- TiRu₅ in #164, (011̄1)-oriented surface: ML-r²SCAN+rVV10 work function 4.7 eV
- Hf-ended SrHfO₃(101) (orthorhombic perovskite structure) with a Sc(0001) overlayer: ML-r²SCAN+rVV10 (remark: this method failed a lab check) work of separation 2.0 J/m²
- Mg8Pt2Ag in R-3: ML-DFT (r2SCAN) formation energy -0.4 eV per atom
- Rb₄MgTi₄AgTe₁₂ in #160, Rb–Te antisite pair, charge: 0: ML-DFT (r2SCAN) energy to exchange two nearby atoms 1.8 eV